Machine-learning estimates, not calculations

Compound & Theory & Remark & Work of separation [J/m²] \\
\hline
tetragonal MgSiAs2(101)/tetragonal AgGaS2(101) stack & estimated r²SCAN+rVV10 & - & 0.9 \\
rhombohedral CuRhO2(10-11)/chalcopyrite MgGeAs2(001) stack & estimated r²SCAN+rVV10 & - & 2.1 \\
P4/mmm PdHg(110) on Fm-3m K2PtCl6(110) & estimated r²SCAN+rVV10 & this method failed a lab check: work of separation & 0.4 \\
Ce(001) in contact with diamond-structured C(110) & estimated r²SCAN+rVV10 & this method failed its lab check & 4.3 \\